A fitted model's guesses (not calculations).

Crystal; Symmetry; System; Functional; Remark; Result
C10H10Br2Cl4CdO2; C2/c; -; ML-r2SCAN+rVV10; -; formation energy -0.33 eV/atom
amorphous Te14Ge15Se71; -; -; ML-r2SCAN+rVV10; a learned potential made the glass; Young's modulus 13.9 GPa
Mg2ZnB6O12; P2; -; ML-r²SCAN; -; electronic permittivity 2.88
amorphous In50Te50; -; -; ML-r2SCAN with HSE06's shift; "a learned potential made the glass; this method failed a lab check"; predicted Tauc gap 0.96 eV
crystalline Zr3AlC4 on top of hafnium silicate; -; -; ML-r²SCAN; a learned potential made the glass; unrelaxed work of separation 2.29 J/m²
osmium(10-10)–1L-PtSe2 interface; -; -; ML-r2SCAN+rVV10; -; unrelaxed work of separation 2.44 J/m²
Sr3InP3; Cmce; -; ML-r2SCAN and r2SCAN+rVV10; -; static dielectric constant 16.3
ZrTi3O8; C222; -; ML-HSE; -; formation energy -3.26 eV/atom
P63mc InN(0001)A on Pnma GeSe(100); -; -; ML-r2SCAN+rVV10 with HSE06 band edges; -; valence offset (film less substrate) -0.98 eV
amorphous 96.4WO3–3.6Sc2O3 (mol%); -; -; ML-r2SCAN+rVV10; a learned potential made the glass; Young's modulus 38.5 GPa
BC2P; I-42d; -; ML-GW (G₀W₀@HSE06); -; predicted band gap 2.86 eV
Cs2SrCdP2; P-4m2; -; ML-HSE; -; predicted band gap 1.49 eV
ordered Sr1.5Ca0.5NCl(100) slab; Cm; -; ML-r²SCAN; -; ionization potential 3.70 eV
Cu3MgS4; P-43m; (100) surface; ML-r2SCAN+rVV10; -; surface energy 0.65 J/m2
vanadium(110)/dinickel boride (101) interface; -; -; ML-r2SCAN+rVV10; this method failed a lab check; work of separation 5.33 J/m²
amorphous Sb29Se35Te36; -; -; ML-r2SCAN+rVV10; a learned potential made the glass; formation energy -0.06 eV/atom
Cs5ZnNi; Cmcm; -; ML-r²SCAN; -; plasma frequency 1.70 eV
NaAsSeO6; I-42d; (105) surface; ML-r²SCAN; -; ionization potential 7.68 eV
Zr2V2N3(201) slab; C2/m; -; ML-r²SCAN; -; work function 3.38 eV
amorphous Ta45Ga28Zn15Si12 oxide; -; -; ML-r2SCAN+rVV10; a learned potential made the glass; density 6.19 g/cm³
YSc5Au6; Immm; -; ML-r²SCAN; -; plasma frequency 4.59 eV
sulfur in ruthenium at 750 K; -; -; ML-r²SCAN; -; free energy of segregation to grain boundaries -1.64 eV
amorphous In66Si17Sn11Hf6 oxide; -; -; ML-r2SCAN+rVV10; a learned potential made the glass; Young's modulus 104 GPa
Li4UO5; I4/m; N_O defect, in the growth environment that most promotes this defect; ML-r2SCAN with HSE06 band edges; further charges may be stable; formation energy with Fermi level in mid gap 3.06 eV
V3Ni on top of hafnium oxide; -; -; ML-r²SCAN; "a learned potential made the glass; this method failed a lab check"; effective work function 3.87 eV
SnSb2O7; P21/c; -; ML-r²SCAN; without LO-TO splitting; highest zone-center phonon 831 cm-1
zinc selenide (110) on a distrontium silicide (001) substrate; -; -; ML-r2SCAN+rVV10 with HSE06 band edges; -; valence offset (film less substrate) -1.55 eV
(Bi,Ba)Ox-inserted amorphous SiO2/HfO2 (inserted cations: 75% Bi, 25% Ba); -; -; ML-r²SCAN; "a learned potential made the glass; this method failed a lab check; the HfO2 is largely crystalline"; threshold shift -0.994 V
CuZn(110)/tin dioxide (110) interface; -; -; ML-r2SCAN+rVV10 with HSE06 band edges; -; electron barrier -0.21 eV
amorphous Mg82Y18; -; -; ML-r²SCAN; "a learned potential made the glass; the modulus is about 15% above a fully relaxed glass's"; Young's modulus 39.8 GPa
antimony in copper at 750 K; -; -; ML-r²SCAN; -; free energy of segregation to grain boundaries -0.71 eV
amorphous 43GeO2–29WO3–28HfO2 (mol%); -; -; ML-r2SCAN+rVV10; a learned potential made the glass; Young's modulus 52.0 GPa